Machine-learning estimates, not calculations

Crystal & Method & Remark & Work of separation [J/m²] \\
\hline
BAs(110) [F$\bar{4}$3m] covered by CoGe(110) [C2/m] & ML-r2SCAN+rVV10 & this method failed a lab check: work of separation & 2 \\